Compound	Symmetry	System	Theory	Remark	Result
Pd6MnAl2	No. 136	-	ML-r2SCAN meta-GGA	-	total magnetic moment per atom 0.001 μB per atom
calcium iodide	No. 189	evaluated at temperature T = 300 K	ML-r2SCAN+rVV10	-	Λ_median of heat-carrying phonons 9.2 nm
C7H6MgClAs4	C2	-	ML-r2SCAN+rVV10	-	estimated dE_g/d ln V 1.16 eV
Sn8Fe8Cd7ZnLa8O48	No. 19	-	ML-r2SCAN+U and HSE06	-	strongest infrared line wavenumber 321 1/cm
Au4Ba2KF25	No. 156	-	ML-r2SCAN meta-GGA	-	electron density-of-states effective mass 8.5 m_0
Sc5Y4As3Se6	No. 164	-	ML-r2SCAN meta-GGA	-	average interband ε₂ between 800 and 2500 nm 10.0
W40Ni8MgY3	No. 160	-	ML-r2SCAN meta-GGA	-	lowest plasmon excitation energy 19.7 eV
Sc2BeGeS6	No. 14	-	ML-HSE06 hybrid DFT	-	estimated E_gap with SO coupling 2.23 eV
Ga4Mo3Ti2	No. 26	-	ML-r2SCAN meta-GGA	-	volumetric mass density 7.95 g cm⁻³
PtCaGe	No. 198	-	ML-r2SCAN meta-GGA	-	real permittivity ε′ at 633 nm 1.7
ZnGa6Al	Amm2	-	ML-r2SCAN meta-GGA	-	interband contribution to ε_2 at 3 eV 7.9
MgBiO2F	No. 99	-	ML-r2SCAN meta-GGA	-	elastic stiffness constant C11 174 GPa
V2Na2Se3S	No. 156	-	ML-r2SCAN meta-GGA	-	volumetric mass density 4.39 g cm⁻³
NbTaCu6Se8	No. 115	-	ML-r2SCAN+rVV10	-	ω_LO,max at Γ 318 1/cm
tellurium disulfide (100) surface	No. 5	from the bulk band edges	ML-HSE06 hybrid DFT	-	electron affinity χ 3.74 eV
Bi12Pd4Ba	No. 204	-	ML-r2SCAN+rVV10	probably metallic, and in good metals electrons carry most of the heat	κ_L,min 0.334 W/m-K